At the ML-hybrid DFT (HSE06) level, Cu2PIrS2 (space group P21, No. 4) shows a high-frequency dielectric constant of 11.8. At the ML-r²SCAN+rVV10 level, trigonal La2O2Se(0001) grown on hexagonal MnAs(10-10) (remark: this method failed a lab check) shows an ideal work of separation of 0.64 J/m^2. At the ML-r²SCAN with HSE06 band edges level, Zn vacancy in ZnSiN2 (space group Pbca) (in the growth that favours it most) (remark: further charges may be stable) shows a formation energy with the Fermi level at midgap of 2.92 eV. At the ML-DFT (r2SCAN) level, a (100)-oriented Cd2Si5O12 surface (space group P212121, No. 19) shows an ionization potential (IP) of 6.67 eV. At the ML-r²SCAN+rVV10 with HSE06 band edges level, Sm at the Cd position in Cd4SeS3 (space group R3m, No. 160) (in the growth that favours it most) (remark: further charges may be stable) shows a formation energy with the Fermi level at midgap of 0.61 eV. At the ML-hybrid DFT (HSE06) level, Ti16TeSe21 (space group Pmm2, No. 25) shows a predicted VBM–CBM gap of 0.00 eV. According to ML-r²SCAN+rVV10 with HSE06 band edges, P-3m1 MgBr2(0001) on Ibam SiS2(010) has a valence band lineup (MgBr2 measured from SiS2) of -1.02 eV. At the ML-r²SCAN+rVV10 level, NaHf4AlSb2N2 (space group P63mc) shows a G-modulus of 50 GPa. At the ML-r²SCAN+rVV10 level, amorphous Hf49Zr37Ti10Al4 oxide (remark: a learned potential made the glass) shows a ΔE_form of -3.64 eV/atom. According to ML-DFT (r2SCAN), RuB (space group P-6m2, No. 187) has a mean linear CTE at 300 K of 5.2 10⁻⁶/K. At the ML-HSE06+SOC level, a Hg0.3125Cd0.6875Se/ZnTe heterostructure grown on ZnTe(110) (remark: this method failed a lab check) shows a conduction band lineup (ZnTe measured from Hg0.3125Cd0.6875Se) of 1.67 eV. At the ML-r²SCAN+rVV10 level, Au(001) on LaAlO3(11−20) (rhombohedral perovskite structure) (remark: this method failed a lab check) shows an ideal work of separation of 0.92 J/m^2. According to ML-r²SCAN+U, a (0001)-oriented CoTe6O13 surface (space group R-3, No. 148) has a surface formation energy of 0.31 J/m^2. According to an ML model of a learned potential, amorphous Ga0.74Ta0.2Ti0.06O1.09N0.42 has a density of 5.32 g/cc. According to ML-DFT (r2SCAN), a neutral missing Mn atom in Mn5Ga3 (space group Cmmm, No. 65) (Mn-rich) has a ΔEf of 0.84 eV. At the ML-r²SCAN+rVV10 level, Si2O3(CN2) (space group R32, No. 155) shows an E_f of -1.76 eV/atom. According to ML-r²SCAN+rVV10, amorphous As45Sb24Se31 (at.%) (remark: a learned potential made the glass) has an E of 22.8 GPa. According to ML-DFT (r2SCAN), a (010)-oriented CsK2B6O10Br surface (space group Cm, No. 8) has an ionization potential (IP) of 5.94 eV. At the ML-HSE06+SOC level, a ZnSe/Al0.875Ga0.125As heterostructure grown on Al0.5Ga0.5P(001) (remark: this method failed a lab check) shows a conduction band lineup (Al0.875Ga0.125As measured from ZnSe) of -0.17 eV. According to ML-DFT (r2SCAN), Y3AlZn4Ag4Au2 (space group Im-3m, No. 229) has a bulk modulus B0 of 94 GPa. According to ML-r²SCAN+rVV10, the 1L α-In2Se3 (tetrahedral In down)/RhTe2 interface has an unrelaxed separation energy per unit area of 0.28 J/m^2. According to ML-hybrid DFT (HSE06), a (131)-oriented Ba5CaSe6 surface (space group C2/m, No. 12) (from the bulk band edges) has an ionization potential (IP) of 4.83 eV. At the ML-DFT (r2SCAN) level, amorphous B2O3–HfO2–ZrO2 (68.1 mol% B2O3, 25.2 mol% HfO2, 6.7 mol% ZrO2) (remark: a learned potential made the glass) shows a static relative permittivity of 5.76. According to ML-DFT (r2SCAN), Sr2Ca3Te10 (space group Pnnm, No. 58) has a low-frequency dielectric constant of 17.2. According to ML-DFT (r2SCAN), a (012)-oriented WCoP surface (space group Pnma, No. 62) has an E_vac − EF of 4.52 eV. At the ML model of the study of adsorption in HSE06 (starting from r²SCAN's structures) level, a (010)-oriented La2ZnNiS5 surface (space group Ima2, No. 46) shows an E_ads of CO (HSE06) of -0.48 eV. According to ML-r²SCAN+rVV10, LiCuS4 (space group Immm) has an E_f of -0.39 eV/atom. According to ML-r²SCAN+rVV10, Ca7Bi2S10 (space group P-1) has a G-modulus of 35.2 GPa. At the ML-r²SCAN with HSE06 band edges level, a missing S atom in ScCu5Si6Sn2S11 (space group R-3, No. 148) (in the growth that favours it most) (remark: further charges may be stable) shows a formation energy with the Fermi level at midgap of 1.95 eV. According to ML-DFT (r2SCAN), a (213)-oriented Cu4Zn2O surface (space group I4/mmm, No. 139) has a surface formation energy of 1.10 J/m^2. At the ML-r²SCAN with HSE06 band edges level, a Cd self-interstitial in CdSc2S4 (space group Fd-3m, No. 227) (in the growth that favours it most) (remark: further charges may be stable) shows a formation energy with the Fermi level at midgap of 0.55 eV. At the ML-r²SCAN with HSE06's shift level, amorphous Si0.67Al0.16Mg0.09La0.08O1.19N0.4 (remark: a learned potential made the glass; this method failed a lab check) shows a predicted Tauc band gap of 5.55 eV.